Crystal & Functional & Areal energy density of the interface [J m-2] \\
\hline
VGe$_{2}$ in contact with InP (001) & ML-r2SCAN meta-GGA & 1.02 \\
Hf$_{2}$Au in contact with 4H-SiC (0001) & ML-r2SCAN meta-GGA & 1.42 \\
NbNi3 on InAlAs2(110) & ML-r2SCAN meta-GGA & 0.93 \\
ZrTe$_{3}$ in contact with Si (110), with interfacial Ge & ML-r2SCAN meta-GGA & 0.73 \\
TiSb$_{2}$ in contact with AlGaN$_{2}$ (0001) & ML-r2SCAN meta-GGA & 0.72 \\
RuB2 on Si(001) & ML-r2SCAN meta-GGA & 1.20 \\
V in contact with β-Ga$_{2}$O$_{3}$ ($\bar{2}$01) & ML-r2SCAN meta-GGA & -2.59 \\
RhGa in contact with AlN (10$\bar{1}$0) & ML-r2SCAN meta-GGA & 2.22 \\